Task: estimate the ML-r²SCAN result for PbZn2(BO3)2 (No. 56).
Answer: electronic band gap at the r2SCAN level without SOC 3.92 eV

Q: What does ML-r²SCAN give for RbNaLaNbO5 (No. 129)?
A: The highest longitudinal-optic (LO) polar mode frequency is 834 cm-1.